# Output of a DFT surrogate for possibly hypothetical materials

Compound, Space group, System, Theory, Remark, Result
crystalline Ti3MoC4 on a-HfSiO4, -, -, ML-DFT-r2SCAN, a learned potential made the glass, unrelaxed work of separation 0.9 J/m²
orthorhombic La4SiO8, "Pnma, orthorhombic", -, ML-r²SCANh, -, electronic permittivity 3.7
orthorhombic MgGa2GeP4, "Pmn21, orthorhombic", (230) surface plane, ML-DFT-r2SCAN, -, surface energy 0.8 J/m2
Fm-3m TaN(100) on R-3c GaF3(01-12), -, -, ML-r²SCAN+rVV10 with HSE06 band edges, this method failed a lab check, electron barrier 1.1 eV
orthorhombic lithium monoboride, "Pnma, orthorhombic", -, ML-DFT-PBEsol, -, resistivity at 300 K 18 μΩ cm
In2AsP(110) with a NbRh overlayer, -, -, ML-DFT-r2SCAN, -, interface energy 0.3 J/m²
RbTlWS4, P21/m, -, ML-r²SCAN+rVV10, without LO-TO splitting, highest zone-center phonon 478 cm-1
tetragonal Cr2RhPt, "I-4m2, tetragonal", (110) surface plane, ML-RPBE, -, adsorption energy of H by RPBE -0.5 eV
orthorhombic ThSiC2, "Cmce, orthorhombic", -, ML-DFT-HSE06, -, estimated band gap 1.1 eV
amorphous Fe85Ge15 oxide, -, -, ML-r²SCAN+rVV10, a learned potential made the glass, density 5.0 g/cm³
"In0.3125Ga0.6875As0.3125Sb0.6875–GaAsSb (93.75% Sb) heterointerface, (001) orientation, at the in-plane lattice constant of InAs", -, -, ML-HSE06+SOC, this method failed a lab check, hole barrier from the first layer into the second -0.1 eV
triclinic CuC10N2H8Br4, "P-1, triclinic", -, ML-r²SCAN+rVV10, -, hole mass 11 m_e
Cd2SeTe(001) with a Ni2Si overlayer, -, -, ML-DFT-r2SCAN, -, interface energy 1.5 J/m²
monoclinic CuPdRu2O4, "C2/m, monoclinic", -, ML-DFT-r2SCAN, -, estimated band gap 0.0 eV
Rb2Li3GaO4, P-1, -, ML-DFT-r2SCAN, -, electronic permittivity by r2SCAN 2.9
monoclinic Mg3SrIn4, "Cm, monoclinic", -, ML-r²SCAN+rVV10, -, formation energy -0.3 eV/atom
monoclinic Sr2PdTiO6, "P21/c, monoclinic", (010) surface plane, ML-DFT-r2SCAN, -, surface energy 1.4 J/m2
tetragonal YTi4Zr4, "I4/mmm, tetragonal", (001) surface plane, ML-DFT-r2SCAN, -, work function 3.1 eV
RuAl(110) in contact with K2NiF4-type Sr2TiO4(001), -, -, ML-r²SCAN+rVV10 with HSE06 band edges, -, electron barrier 0.5 eV
SrY2Ga2O7, Cmcm, (100) surface, ML-DFT-r2SCAN, -, surface energy 1.4 J/m2
Cmcm BaPd(010)/Pa-3 MgSe2(100) Schottky contact, -, -, ML-r²SCAN+rVV10 with HSE06 band edges, this method failed a lab check, electron barrier 0.9 eV
monoclinic strontium zirconate, "C2/c, monoclinic", "V(O)×, O-rich", ML-DFT-r2SCAN, -, formation energy 6.7 eV
hexagonal Ba2CrSbO6, "P63/mmc, hexagonal", -, ML-DFT-HSE06, -, electronic permittivity 4.2
monoclinic praseodymium borate, "C2/c, monoclinic", -, ML-G0W0 with spin-orbit coupling, 4f levels left out, estimated band gap 7.7 eV
monoclinic GaPSe2S2, "C2, monoclinic", (20-1) surface plane, ML-DFT-r2SCAN, -, ionization potential 6.1 eV
monoclinic Sr2Sc2Se5, "C2/m, monoclinic", -, ML-DFT-HSE06, -, electronic permittivity 6.0
P42/ncm AuI(001)/Fd-3m Ge(110), -, -, ML-r²SCAN+rVV10, this method failed a lab check, work of separation 0.3 J/m²
amorphous 35.1Al2O3–36.5HfO2–28.4SiO2 (mol%), -, -, ML-r²SCAN+rVV10, a learned potential made the glass, density 4.9 g/cm³
"NaSbO3–PbSnO3 heterointerface, (001) orientation, at the in-plane lattice constant of SrHfO3", -, -, an ML model of a dielectric-dependent hybrid+SOC, this method failed a lab check, electron barrier from the first layer into the second 1.4 eV
Fm-3m TaN(100)/Ia-3 Dy2O3(110) Schottky contact, -, -, ML-r²SCAN+rVV10 with HSE06 band edges, this method failed a lab check; 4f levels left out, electron barrier 1.2 eV
tetragonal Al21Cu6Pt5Se40, "I4/mmm, tetragonal", -, ML-DFT-r2SCAN, -, formation energy -0.8 eV/atom
amorphous Sn9Te70Se21, -, -, ML-r²SCAN+rVV10, a learned potential made the glass, Young's modulus 20 GPa